Machine-learning estimates, not calculations

ML-predicted r²SCAN gives diffusion of interstitial platinum in wurtzite beryllia (q=0) a migration barrier of 1.04 eV. surrogate r²SCAN predicts that v_Ga-mediated Be_Ga diffusion in zinc-blende gallium(III) phosphide (q=-4) has a migration barrier of 2.08 eV. ML-estimated r²SCAN gives v_Al-mediated Sr_Al diffusion in θ-aluminium oxide (q=-4) a migration barrier of 3.07 eV. ML-predicted r²SCAN gives S migration by the interstitial mechanism in ZrSiO4 (I41/amd) (zircon-type, charge -2) a migration barrier of 0.36 eV. surrogate r²SCAN predicts that v_Sn-mediated Ge_Sn diffusion in rutile stannic oxide (q=-4) has a migration barrier of 2.35 eV. estimated HSE predicts that diffusion of interstitial germanium in bulk 2H-tungsten disulphide (q=-2) has a migration barrier of 1.2 eV. surrogate r²SCAN predicts that Ar migration by the interstitial mechanism in Y2O3 (Ia-3) (bixbyite, charge 0) has a migration barrier of 1.35 eV. estimated r²SCAN gives Cl migration by the vacancy mechanism in SiC (F-43m) (3C, on Si's site, paired with a vacancy of Si, charge +2) a migration barrier of 5.6 eV. surrogate r²SCAN predicts that diffusion of interstitial titanium in zircon-type hafnium orthosilicate (q=+3) has a migration barrier of 0.64 eV. ML-estimated r²SCAN gives v_As-mediated Si_As diffusion in zinc-blende gallium(III) arsenide (q=0) a migration barrier of 2.55 eV.